LaZnPO (space group No. 129), zinc-site vanadium by ML-r2SCAN with HSE06 band edges (remark: further charges may be stable) => (+/0) thermodynamic transition level above the valence band edge 0.9 eV
RbTmO2 (space group R-3m), interstitial Rb by ML-HSE06 (remark: further charges may be stable; 4f levels left out) => (+/0) thermodynamic transition level above the valence band edge 5.2 eV
Sr₂ZnN₂ (space group No. 139), zinc on the nitrogen site by ML-HSE06 (remark: further charges may be stable) => (+/0) thermodynamic transition level above the valence band edge 1.3 eV
La₂Ag₂O₂TeSe (space group No. 99), selenium-site iodine by ML-r2SCAN with HSE06 band edges (remark: further charges may be stable) => (+/0) thermodynamic transition level above the valence band edge 1.8 eV